CrTeO₄(110) surface (Pnma), from the bulk band edges / ML-HSE06 / ionisation energy: 6.80 eV
Ba₃Ca₂Ge₂P₆(11-1) surface (C2/c), from the bulk band edges / ML-HSE06 / ionisation energy: 3.46 eV
ordered In₀.₅Sc₀.₅N(010) surface (Pna2₁), from the bulk band edges / ML-r2SCAN / ionisation energy: 4.91 eV
K₂Rb₂Re₂O₉(310) surface (C2), from the bulk band edges / ML-r2SCAN+rVV10 / ionisation energy: 6.51 eV
LaY7V8O32 (I-4), (001) surface, from the bulk band edges / ML-r2SCAN / ionisation energy: 7.64 eV
Nd₂MgNiO₆(11-1) surface (P2₁/c), from the bulk band edges / ML-r2SCAN (remark: 4f levels left out) / ionisation energy: 6.31 eV
Ag5VO5 (Pbcm), (010) surface, from the bulk band edges / ML-r2SCAN / ionisation energy: 5.77 eV
MgAlSbTe(001) surface (Pca2₁), from the bulk band edges / ML-r2SCAN+rVV10 / ionisation energy: 5.51 eV
La₃Bi₅O₁₂(301) surface (I2₁3), from the bulk band edges / ML-r2SCAN+U / ionisation energy: 5.19 eV
Tl5S2Cl (I4/mcm), (001) surface, from the bulk band edges / ML-r2SCAN+rVV10 / ionisation energy: 4.18 eV
PdGa4O8 (C2/m), (201) surface, from the bulk band edges / ML-r2SCAN / ionisation energy: 8.13 eV
CaMgSiO4 (Pnma), (101) surface, from the bulk band edges / ML-HSE06 / ionisation energy: 5.80 eV
K₃Y₃Si₃Te₄S₈(100) surface (P2₁), from the bulk band edges / ML-r2SCAN / ionisation energy: 4.87 eV
Sr₂Hg₂Sb₂O(001) surface (Pccm), from the bulk band edges / ML-r2SCAN / ionisation energy: 4.14 eV
Sr₂RuO₂F₄(11-1) surface (C2/m), from the bulk band edges / ML-r2SCAN+rVV10 / ionisation energy: 4.61 eV
Ba₄AlNbO₈(001) surface (P2₁/c), from the bulk band edges / ML-HSE06 / ionisation energy: 4.57 eV
La₂Pt₂S₇(100) surface (Fd-3m), from the bulk band edges / ML-HSE06 / ionisation energy: 5.34 eV
CaRhF₆(01-12) surface (R-3), from the bulk band edges / ML-r2SCAN / ionisation energy: 7.87 eV
Li₃ScO₃(1-10) surface (P1), from the bulk band edges / ML-r2SCAN / ionisation energy: 4.94 eV
Sn₂PoCl₆(331) surface (Fm-3m), from the bulk band edges / ML-r2SCAN+rVV10 / ionisation energy: 6.76 eV
C₁₈H₂₀Ga₂I₂N₂O₄S₂(1-11) surface (P-1), from the bulk band edges / ML-r2SCAN+rVV10 / ionisation energy: 5.77 eV
NaLi3Hg2O4 (C222), (130) surface, from the bulk band edges / ML-HSE06 / ionisation energy: 5.72 eV
CuTa₂F₁₂(001) surface (P-1), from the bulk band edges / ML-r2SCAN+rVV10 / ionisation energy: 8.98 eV
Ca₄ZnTe₅(0001) surface (P3m1), from the bulk band edges / ML-r2SCAN+rVV10 / ionisation energy: 5.44 eV
Ta₉VO₂₅(120) surface (I-4), from the bulk band edges / ML-HSE06 / ionisation energy: 8.84 eV
Rb₂TiW₃O₁₂(001) surface (C2), from the bulk band edges / ML-HSE06 / ionisation energy: 7.30 eV
Cs₂Co₃S₄(001) surface (Pm), from the bulk band edges / ML-r2SCAN / ionisation energy: 2.22 eV
ordered CsGe₀.₂₅Si₀.₇₅(211) surface (P-43n), from the bulk band edges / ML-r2SCAN / ionisation energy: 2.14 eV
vacancy-ordered double perovskite cesium titanium bromide(111) surface, from the bulk band edges / ML-r2SCAN+rVV10 / ionisation energy: 6.32 eV
BaZnPF(102) surface (P4/nmm), from the bulk band edges / ML-HSE06 / ionisation energy: 3.79 eV
Sr₃Al₃N₅(10-1) surface (P-1), from the bulk band edges / ML-r2SCAN / ionisation energy: 2.40 eV
RbCuHfS₃(010) surface (Cmcm), from the bulk band edges / ML-r2SCAN / ionisation energy: 1.84 eV